1. Ti3S5 [C2/c]: ML-r2SCAN+rVV10 predicted energy gap 0.0 eV
2. Sr$_{2}$PtP$_{2}$(114) surface [Immm]: an ML model of the study of adsorption in HSE06 (starting from r2SCAN's structures) HSE06 adsorption energy of S -1.4 eV
3. CsO$_{3}$ (cesium ozonide) [P6/mmm]: ML-r2SCAN+rVV10 incompressibility 21 GPa
4. KAlSi [P6$_{3}$/mmc], $\mathrm{Si_{i}}$ center, under the most favorable growth conditions for the defect: ML-r2SCAN with HSE06 band edges (remark: further charges may be stable) formation energy with the Fermi level at midgap 2.0 eV